Please note that all values here are machine-learned estimates of the indicated method's results, not actual calculations or measurements. Some random noise has been added.

As for the interface between Ni(001) and SrO-terminated SrTiO₃(001) (cubic perovskite type) containing 4.0e14 H atoms per square centimetre (remark: not checked against measurements), the interfacial work of separation (both surfaces relaxed, impurity retained by the one that binds it more strongly) with ML-estimated r²SCAN comes out at 0.89 J m⁻².
In the ML-estimated r²SCAN+rVV10 description of a layer of Sn(100) on a substrate of Sc-terminated ScB₂(0001) (aluminium diboride type) with S at 5.4 atoms per nm² sandwiched between them (remark: this method has passed no lab check, and failed one on pairs that react), the relaxed work of adhesion is 0.81 J m⁻².
If ML-estimated r²SCAN+rVV10 is used for the Au(001)/TaC(001) (rock salt type) interface after the addition of Ti at a coverage of 0.56 ML (remark: this method has passed no lab check, and failed one on pairs that react), the resulting film-substrate work of separation (including relaxation, with the impurity remaining on the surface where it is more stable) is 3.0 J m⁻².
Entry for the Pt(111)/ZnO(112̄0) (wurtzite type) boundary decorated with an amount of S equivalent to 2/3 ML (remark: this method failed a lab check: a work of adhesion's change between two substrates): ML-estimated r²SCAN+rVV10 relaxed work of separation = 0.3 J m⁻².
For the relaxed work of separation (cost per unit area of detaching the film, with the impurity on the more favourable face) of Bi(0001) on WO₃(1̄01) (monoclinic tungsten trioxide type) with S at a dose of 2.6e14 cm^-2 between them (remark: this method failed a lab check: a work of adhesion's change between two substrates), ML-estimated r²SCAN+rVV10 yields 0.49 J m⁻².
The relaxed adhesion energy (work per area to split the interface, minimized over which surface keeps the impurity) obtained with ML-estimated r²SCAN for Al₂O₃(0001) (corundum structure) covered first with a sheet density of 4.1e14 B atoms per cm² and then with Ag(001) (remark: not checked against measurements) is 0.9 J m⁻².
